Estimates, from a fitted model

Table. ML-estimated Debye temperature [K].
TlH2Au6SF6: 121
Cl5 Cu2 Li5: 322
Fe1 Ga4 Yb1 (Cmcm): 300
Cr0.8Ru0.2: 496
Al1 Ba2 Se5 Sm1: 218
Dy1 Na1 Se4 Si1: 200
Si4Ni3Pd: 449
SbPd2Sn: 203
Al3 Cd1 P5 Sn1: 391
Be1 La1 O3: 488
Co1 Eu1 Sb1: 230
Zr$_2$Fe$_{0.78}$Ni$_{0.22}$: 249
Er4 H13 In9: 257
Bi1.84Pb0.16Pt: 173
Fe$_{0.48}$Ni$_{0.52}$: 433
GdPOs: 296
Ag4 S1 Tl1: 143
Ce1 Cu4 Ga1 (F$\bar{4}$3m): 284
Ir1 Sc3: 240
Zr$_5$Ge$_{1.47}$Ru$_{1.53}$: 316
Al1 Ge2 W5: 367
Co$_{0.74}$W$_{0.26}$: 467
MnRh3: 428
Ga1 In3 Sb4 (I$\bar{4}$2m): 217
CaPt4Ge12: 192
Co3 Ga1 N1: 445
Lu1 Os3 Si2 (P6/mmm): 325
Ga4 Ho1 Ta2: 327
Ca1 In12 Os4: 243
Ba$_{0.94}$Sr$_{0.06}$Pb$_3$: 130
B2 C1 Co2 Lu1: 423
Cl1 H2 Na1 O6 Se2 Zn1: 292